| Crystal | Space group | Case | Functional | Result |
|---|---|---|---|---|
| holmium lutetium iron boride (HoLuFe$_3$B$_3$) | P4/m | (310) surface | an ML model of the study of adsorption in HSE06 (starting from r2SCAN's structures) | ΔE$_{ads}$(OH) at the HSE06 level -2.13 eV |
| Mg$_3$Al$_6$Si$_2$C$_8$(100) surface | P2$_1$/c | - | an ML model of the study of adsorption in HSE06+D4 (starting from r2SCAN's structures) | ΔE$_{ads}$ of O (HSE06-D4) -0.26 eV |